Estimated by a model fitted to DFT

| compound | method | remark | work of separation [J/m^2] |
|---|---|---|---|
| pyrite-type PdAs₂ (111) deposited on hexagonal C (0001) | ML-r2SCAN+rVV10 | - | 0.5 |
| hexagonal Zr₅Si₃ (0001) deposited on tetragonal CoPt (100) | ML-r2SCAN+rVV10 | - | 4.5 |
| cubic NbC (100) deposited on marcasite-type NiSb₂ (010) | ML-r2SCAN+rVV10 | - | 1 |
| pyrite-type PdAs₂ (111) deposited on hexagonal Nb₄AlC₃ (0001) | ML-r2SCAN+rVV10 | - | 3.8 |
| P63/mcm Ti5Si3(10-11) on Pnma IrGe(011) | ML-r2SCAN+rVV10 | - | 3.7 |
| Ibam SiSe2(100) on Fm-3m K2SiF6(111) | ML-r2SCAN+rVV10 | - | 0.1 |
| cubic TaN (100) deposited on orthorhombic V₂B₃ (111) | ML-r2SCAN+rVV10 | - | 2.9 |
| P-3m1 Sc2C(10-10) on Pnma SrRuO3(010) | ML-r2SCAN+rVV10 | - | 4.8 |
| YPO₄ (100) (zircon structure)–Os (0001) interface | ML-r2SCAN+rVV10 | this method failed a lab check: a work of adhesion's change between two substrates | 0.8 |
| tetragonal Pb₂ZrTiO₆ (100) [perovskite (110)] deposited on cubic RbAu (110) | ML-r2SCAN+rVV10 | - | 0.8 |
| hexagonal Ta₃AlC₂ (0001) deposited on tetragonal WSi₂ (001) | ML-r2SCAN+rVV10 | - | 4.7 |
| face-centered cubic Au (111) deposited on tetragonal CuAu (001) | ML-r2SCAN+rVV10 | - | 3 |
| cubic Laves phase HfMo₂ (110) deposited on orthorhombic MgSiN₂ (010) | ML-r2SCAN+rVV10 | this method failed a lab check: work of separation | 2.8 |
| orthorhombic BaMgF₄ (010) deposited on cubic Sc₄C₃ (110) | ML-r2SCAN+rVV10 | - | 1.2 |
| Pm-3m LaCd(110) on Pnnm PtGe2(101) | ML-r2SCAN+rVV10 | - | 2.4 |
| tetragonal Pr₂O₂Te (101) deposited on β-TeO₃ (112̄0) | ML-r2SCAN+rVV10 | - | 2.4 |
| cubic LaSn₃ (110) deposited on cubic LuRh₂ (100) | ML-r2SCAN+rVV10 | - | 3.1 |
| fcc Cu (110) deposited on tetragonal ZrH₂ (112) | ML-r2SCAN+rVV10 | - | 2.5 |
| orthorhombic Ti₆Ge₅ (110) deposited on rhombohedral Ti₅Al₂C₃ (0001) | ML-r2SCAN+rVV10 | - | 4.1 |
| P42/nmc Nb4O5(101) on Pnma IrSi(101) | ML-r2SCAN+rVV10 | - | 2.7 |
| Im-3m W(110) on Pm-3m LaPd3(100) | ML-r2SCAN+rVV10 | - | 4.3 |
| CrB-type NiB (111) deposited on cubic RbF (100) | ML-r2SCAN+rVV10 | this method failed a lab check: work of separation | 0.4 |
| tetragonal MoSi₂ (001) deposited on hexagonal Sr (101̄0) | ML-r2SCAN+rVV10 | - | 2.2 |
| cubic Ba₃SnO (110) deposited on cubic GaSb (110) | ML-r2SCAN+rVV10 | this method failed a lab check: work of separation | 0.8 |
| monoclinic BiO₂ (111) deposited on rhombohedral YOF (0001) | ML-r2SCAN+rVV10 | - | 1.1 |
| hexagonal AuSn (101̄0) deposited on cubic Rb₃AuO (100) | ML-r2SCAN+rVV10 | this method failed a lab check: work of separation | 0.8 |
| orthorhombic PtO₂ (100) deposited on tetragonal Si₃Ge (112) [diamond structure (110)] | ML-r2SCAN+rVV10 | - | 4.2 |
| cubic FeRh (100) deposited on spinel ZnRh₂O₄ (100) | ML-r2SCAN+rVV10 | this method failed a lab check: work of separation | 4.6 |
| cubic TaN (100) deposited on pyrite-type PdSb₂ (100) | ML-r2SCAN+rVV10 | - | 1.2 |
| monoclinic NbSb₂ (101̄) deposited on cubic ThN (100) | ML-r2SCAN+rVV10 | - | 1.7 |
| orthorhombic Nb₃B₄ (101) deposited on t-HfO₂ (101) | ML-r2SCAN+rVV10 | this method failed a lab check: work of separation | 2.4 |
| orthorhombic ScGe (001) deposited on trigonal AgScSe₂ (101̄0) | ML-r2SCAN+rVV10 | this method failed a lab check: work of separation | 1.2 |